Surrogate-model predictions

Within ML-estimated r²SCAN+rVV10, SrTl(111) (Pm-3m) grown on HfO2(210) (Pca21) (remark: this method failed a lab check: work of separation) is found to have a W_sep of 1.38 J m-2.

Within ML-estimated r²SCAN+rVV10, GeO2(100) (P42/mnm) grown on InPS4(100) (I-4) is found to have a W_sep of 0.21 J m-2.

Within ML-estimated r²SCAN+rVV10, PbF2(110) (Fm-3m) grown on MgMoO4(110) (C2/m) is found to have a W_sep of 0.45 J m-2.

Within ML-estimated r²SCAN+rVV10, I41/amd Mo2N(100) on Pm-3m FeCo(110) is found to have a W_sep of 3.88 J m-2.